Estimates from a network trained on simulations for materials that may not exist (not simulated directly):

Within ML-r2SCAN, C15 cerium dialuminide is found to have an elastic stiffness C12 of 33 GPa.
Within ML-r2SCAN, MgCrB4 (magnesium chromium boride) in Pbam is found to have an elastic stiffness C12 of 68 GPa.
Within ML-r²SCAN+rVV10, Au1 C15 Sb1 Y12 in P4122 is found to have an elastic stiffness C12 of 59 GPa.
Ti4AlGaNi2Mo2 in P1 was studied in ML-r2SCAN, where its elastic stiffness C12 equals 119 GPa.